Predictions of a model fitted to DFT for possibly hypothetical materials (not simulated directly)

crystal, functional, remark, n-type barrier height [eV]
monolayer SnS2 on ZrSiSe, ML-r²SCAN+rVV10 with HSE06 band edges, this method failed a lab check, 0.28